Estimates from a network trained on simulations for materials that may not exist (not first-principles results):

trigonal hafnium molybdate (P3̄1c), substitutional Cl impurity at the O site, under the most favorable growth conditions for the defect by ML-r2SCAN+rVV10 with HSE06 band edges (remark: further charges may be stable) → midgap formation energy 0.2 eV
TiFeCr₆ (Pm3̄) by ML-DFT-r2SCAN → modulus of rigidity 101 GPa
Ba2CaAg (P4mm), (110) surface by ML-DFT-PBEsol → E_surf 0.4 J m-2
Mg₃AsN (I4/mcm) by ML-rev-vdW-DF2 → estimated band gap 1.5 eV
WTi₄ZrO₁₃ (C2/m) by ML-r2SCAN+rVV10 → E_form -3.2 eV atom⁻¹
RuRb₂Br₂F₄ (Fmmm) by ML-r2SCAN+rVV10 → effective mass (holes) 4 m_e
ML PbI₂ contacted by Au (100) by ML-r2SCAN+rVV10 → ideal work of separation (unrelaxed) 0.4 J m-2
Li2Ga6Rh (Fm-3m) by ML-DFT-r2SCAN → K0 72 GPa
AlMg₆O₈ (Fm3̄m) by ML-r2SCAN+rVV10 → modulus of rigidity 98 GPa
VMo4Rh5 (Pmmm), (001) surface by ML-DFT-r2SCAN → ΔE_OOH* (r2SCAN) 2.5 eV
amorphous Al65Co28Ta7 oxide by ML-r2SCAN+rVV10 (remark: a learned potential made the glass) → formation energy E_f -2.9 eV atom⁻¹
Ba2Lu2O5 (P21), (100) surface, from the bulk band edges by ML-DFT-r2SCAN → IP 4.1 eV
F-43m GaSb(110) on Pnma Ca2GeO4(010) by ML-r2SCAN+rVV10 with HSE06 band edges → valence-band edge of GaSb above that of Ca₂GeO₄ 3.7 eV
GaCu₂BTe₄ (I4̄) by ML-r2SCAN+rVV10 → estimated band gap 1.0 eV
AlGa₃Cu₄Se₈ (P1) by ML-DFT-r2SCAN → CBM effective mass 0.11 m_e
Te impurity in Ta at T = 850 K by ML-DFT-r2SCAN → grain-boundary segregation free energy ΔG_seg -0.9 eV